# Values estimated by a neural network for known or invented materials (not simulated directly)

[ML-DD-RSH-CAM] lanthanum yttrium oxide [Pnma, No. 62], O vacancy (remark: further charges may be stable): charge-state transition level (0/+) referenced to the VBM = 5.11 eV
[ML-r2SCAN with HSE06 band edges] magnesium germanium nitride [I-42d, No. 122], antisite Ge on the N sublattice (remark: further charges may be stable): charge-state transition level (0/+) referenced to the VBM = 1.58 eV
[ML-r2SCAN with HSE06 band edges] BaSrYSbO6 [F-43m, No. 216], native Sb interstitial (remark: further charges may be stable): charge-state transition level (0/+) referenced to the VBM = 3.90 eV
[ML-DD-RSH-CAM] CaZrN2 [Pna21, No. 33], antisite Zr on the N sublattice (remark: further charges may be stable): charge-state transition level (0/+) referenced to the VBM = 2.62 eV
[ML-r2SCAN with HSE06 band edges] Sn3O3N2 [Cm], O vacancy (remark: further charges may be stable): charge-state transition level (0/+) referenced to the VBM = 1.52 eV
[ML-hybrid DFT (HSE06)] MgB2C6 [Cmce, No. 64], Y replacing Mg (remark: further charges may be stable): charge-state transition level (0/+) referenced to the VBM = 1.26 eV
[ML-hybrid DFT (HSE06)] MgSnO3 [Pnma], interstitial Mg (remark: further charges may be stable): charge-state transition level (0/+) referenced to the VBM = 4.15 eV
[ML-DD-RSH-CAM] Mg3Si2Ge6O19 [Amm2, No. 38], Y replacing Ge (remark: further charges may be stable): charge-state transition level (0/+) referenced to the VBM = 1.43 eV